Estimates, from a fitted model

For each compound: ML-estimated band gap [eV]; ML-estimated θ_D [kelvin]; ML-estimated melting point T_m [K]; ML-estimated bulk modulus [GPa]; ML-estimated enthalpy of formation from the elements [eV per atom]
GaSb₀.₇As₀.₃ | 0.68, 289, 1100, 62, -0.27
Ba3Si0.36Ge0.64O (Imma) | 0.52, 202, 1400, 42.1, -1.46
SrSbO₂Br (I4/mmm, No. 139) | 3.43, 229, 1200, 43.9, -2.20
Na₀.₉₈K₀.₀₂Br | 7.00, 218, 990, 20.4, -1.88
Ba2SnSe2O2 | 2.13, 213, 1400, 46.9, -2.16
Bi₃AlTeO₉ | 3.01, 324, 1300, 94, -1.63
Zr₀.₂₇Ta₁.₇₃N₃.₀₃O₀.₁₂ | 1.64, 487, 2300, 283, -1.26
Ga₀.₇₁In₀.₂₉As₀.₉Sb₀.₁ | 0.86, 294, 1200, 68, -0.34